All values below are estimates from a machine-learned model of what the named method would give, not calculations or measurements. Some random noise has been added.

Within ML-HSE06, the total binding energy (energy released on assembling the neutral cluster from isolated neutral defects) for the vacancy-dopant cluster S3AsV in diamond cubic silicon comes to about 10.3 eV.
Our ML-r²SCAN estimate of the interfacial segregation energy (energy at the preferred interface site, taking the semiconductor interior as zero) for YB12 (relaxed from COD 2310102) on SiGe(110) with the Mg-on-Si substitution at the interface (remark: an idealized interface) is -0.38 eV.
ML-HSE06 puts the complex binding energy (neutral defects, isolated defects minus complex) for Au on Sn's site next to P on O's site in alpha-SnO (P4/nmm) at about 1.26 eV.
For reference, the ML-HSE06 pair binding energy (neutral pair from neutral constituents, energy cost of separating the pair) for the complex formed by C replacing Ge and Cu replacing Ge in zincblende Si0.5Ge0.5 (F-43m, ordered alloy structure) is 0.2 eV.
For a film of Y(0001) on HfC(001) with 8.4 atoms of B per square nanometre at the interface (remark: not checked against measurements), ML-r²SCAN gives the relaxed work of separation (impurity left on the energetically preferred surface) as 2.68 J/m2.
The table lists the ML-HSE06 binding energy (positive if they attract) (between neutral defects) for Co$_{\mathrm{i}}$–Fe$_{\mathrm{i}}$ in A-La$_{2}$O$_{3}$ as 1.33 eV.
The value we adopt for the ML-r²SCAN interfacial segregation energy of one C atom in place of a host Si atom at the interface between a-Ta0.9Nb0.1O2.5 and Si(100) (remark: an idealized interface; a learned potential made the glass) is -1.4 eV.
The short answer is that the ML-r²SCAN+rVV10 relaxed work of adhesion for an interface holding 1.1e15 S atoms per square centimetre between Bi(0001) and Ti-terminated Ti2AlN(0001) (remark: this method has passed no lab check, and failed one on pairs that react) is 0.37 J/m2.
The ML-r²SCAN value of the interface segregation energy (referenced to the dopant inside the semiconductor, negative if the best interface site attracts it) for an interstitial S atom at the boundary between SiGe(100) and a film of TaNi2 (relaxed from COD 1522278) (remark: an idealized interface) is about -1.87 eV.
Note on a-Mg0.8Al0.2O1.1 on Si(100) with Au at an interstitial site at the interface (remark: an idealized interface; a learned potential made the glass): segregation energy (energy change on moving the dopant from inside the semiconductor to its most stable interface site) with ML-r²SCAN is -1.30 eV.
For AgMg(110) in contact with TiSi-terminated Ti5Si3(10-11) across an interface containing F at a coverage of 2/3 ML (remark: this method has passed no lab check, and failed one on pairs that react), we find the ML-r²SCAN+rVV10 interfacial work of separation to be 1.4 J/m2.
The ML-HSE06 result for the complex binding energy (energy cost of separating the pair) for neutral defects of C on Ge's site next to interstitial Ta in diamond-cubic Ge (Fd-3m) is 1.37 eV.
System: the Pd_{i}–Na_{i} pair in ZrSiO4 (I4_1/amd, no. 141); functional: ML-HSE06; binding energy (positive if they attract) (between neutral defects): 1.34 eV.
The short answer is that the ML-r²SCAN relaxed separation work (lower of the values for leaving the impurity on the film or on the substrate) for a layer of Au(111) on a substrate of NbC(110) with an amount of N equivalent to 0.31 ML sandwiched between them (remark: not checked against measurements) is 1.13 J/m2.
The value we adopt for the ML-HSE06 association energy (positive means attraction) for neutral defects of a vacancy of O next to Al on Si's site in ZrSiO4 (I41/amd) is 3.7 eV.
